Estimates, from a fitted model

# ML-estimated band gap [eV]; ML-estimated melting point [K]; ML-estimated bulk modulus K [GPa]; ML-estimated Debye temperature [K]; ML-estimated low-frequency dielectric constant
Cu$_3$Ga$_7$IO$_{13}$: 2.4 1636 154 447 10.6
BaMo$_{0.52}$W$_{0.48}$O$_4$: 4.3 1741 58 278 9.4
In$_{0.6}$Ga$_{0.4}$As$_{0.82}$P$_{0.18}$: 1.0 1194 67 277 14.0
Zn$_{0.98}$Mg$_{0.02}$O: 3.3 2083 140 426 8.1
SnZr$_{0.6}$Ti$_{0.4}$Se$_3$: 0.79 1170 32.1 196 46.6
YbMn2Bi2: 0.18 1157 39.2 172 19.6
KAg$_3$S$_2$: 1.3 1069 40.9 190 12.7
Ba$_2$P$_{6.65}$As$_{0.35}$Br (#11): 1.9 1217 28.9 234 11.5
Ge$_{0.2}$Te$_{0.2}$Sn$_{0.8}$Se$_{0.8}$: 0.64 868 36.0 183 61
Ru$_2$SnS$_3$: 0.80 1413 128 369 20.6
Cd2InSbSe5: 1.7 999 37.1 181 28.9
Be$_{0.7}$Cu$_{0.3}$O: 2.8 1910 176 748 8.5
CsTmMnSe$_3$: 2.0 1516 27.1 169 10.8
Bi2Te1.63Se1.37: 0.22 906 40.3 171 97
Nd$_{0.43}$Lu$_{0.57}$VO$_4$: 3.6 1994 128 396 11.3
SrZnSiS$_{3.9}$Se$_{0.1}$: 4.0 1376 46.2 307 9.1